Compound; Space group; Theory; Bare plasma frequency ωpl [eV]
Au7Ru6Ge2Si3; No. 123; ML-DFT (r2SCAN); 3.95